Surrogate-model predictions for known or invented materials

## In0.4375Al0.1875Ga0.375As/In0.8125Al0.1875As0.8125P0.1875 interface, pseudomorphic on InP(001)
ML-HSE06 + spin-orbit coupling results
predicted energy gap of In0.4375Al0.1875Ga0.375As: 0.93 eV

## Ga0.375In0.625P/Ga0.8125Al0.1875As interface, pseudomorphic on GaAs(001)
ML-HSE06 + spin-orbit coupling results
predicted energy gap of In0.625Ga0.375P: 1.74 eV